# A fitted model's guesses for known or invented materials (not simulated directly)

ML-r²SCAN run on IrSr3C4 (No. 12) finished: small-sphere absorption in water over the 400–700 nm range = 14 μm²/μm³
ML-r²SCAN run on Ca3Ga8Au (P21/m) finished: fraction of incident sunlight absorbed by an opaque specimen = 34 %
ML-r²SCAN run on LaBaN2 (No. 12) finished: electrical resistivity times electron MFP = 65 ×10⁻¹⁶ Ω m²
ML-r2SCAN+U run on Ni2MnCeO6 (R3) finished: hydrostatic bulk modulus = 184 GPa
ML-r2SCAN+rVV10 shifted to the HSE06 gap run on C4H16Cl4CuN6 (C2/c) finished: photon energy hν at the 1 per micron onset of direct absorption = 3.0 eV
ML-r²SCAN run on ZnAu2Ho5 (No. 140) finished: R at λ = 650 nm = 63 %
ML-r²SCAN run on Ni12Cu3Ge2Sb5As3 (No. 11) finished: elastic tensor component C33 = 200 GPa
ML-r2SCAN+rVV10 shifted to the HSE06 gap run on TlKFr2Br6 (No. 225) finished: photon energy hν at the 1 per micron onset of direct absorption = 2.7 eV
ML-r2SCAN+U run on Cs2PuCl6 (dicesium plutonium hexachloride) (No. 164) finished: shear-wave speed c_s = 1.4 km/s
ML-r²SCAN run on Co2ZrYSb2 (No. 71) finished: elastic tensor component C66 = 67 GPa
ML-r²SCAN run on PdNi8Ca3 (No. 166) finished: R at λ = 633 nm = 62 %
ML-r²SCAN run on IrGa2AlMgSr6 (No. 6) finished: Poisson's ratio ν = 0.30
ML-r2SCAN+rVV10 run on Tl2LiNaH2N2O6 (No. 2) finished: vibrational contribution to the free energy at 50 K = 108 meV per atom
ML-r2SCAN+rVV10 shifted to the HSE06 gap run on K2LiPaSe4 (P2/m) finished: birefringence (λ = 589 nm) = 0.4
ML-r²SCAN run on AgRhSrAs2 (No. 119) finished: ε_2^inter(1.5 eV) = 13
ML-r²SCAN run on Hf2Ni2Al (Cmmm) finished: small-sphere absorption in water over the 400–700 nm range = 15 μm²/μm³